Approximate values: calculated results with some random noise added.

Our approximate r2SCAN (VASP, unrelaxed, k points: 2) estimate of the n-SBH change for an amorphous Ti$_{0.50}$Si$_{0.50}$ contact on Si (sample 8) with Se in place of the Si atom at site 13 in the film (adjacent to 6 Ti and 1 Si) is -0.1 eV.
The approximate r2SCAN (Ansatz, on VASP's structure) result for the n-SBH change of an amorphous Ti$_{0.50}$Si$_{0.50}$ contact on Si (sample 6) with Ga in place of the Si atom at site 5 in the film (adjacent to 6 Ti and 2 Si) is about 0.1 eV.
Evaluating the n-SBH change for a-Ti$_{0.33}$Si$_{0.67}$/Si (contact sample 3, dopant: P_Si, plane 1, site 1, NN: 4 Si) with approximate HSE06 + spin-orbit coupling gives -0.24 eV.
Checked the approximate HSE06 + spin-orbit coupling n-SBH change for a-Ti$_{0.33}$Si$_{0.67}$/Si (contact sample 4, dopant: In_Si, plane 3, site 1, NN: 4 Si) and got 0.40 eV.
What does approximate HSE06 (VASP, unrelaxed) give for the n-SBH change of Sn substituting for Si in atomic layer 1 of the interface between amorphous Ti$_{0.50}$Si$_{0.50}$ and Si (site 2, coordinated by 2 Ti and 2 Si, sample 10)? about -0.12 eV.
The predicted n-SBH change for In for Si in plane 3 (site 2, with 2 Ge and 2 Si as neighbours) at a contact of amorphous Ti0.50(Si,Ge)0.50 on Si0.5Ge0.5, sample 9, using approximate HSE06 + spin-orbit coupling, is about 0.4 eV.
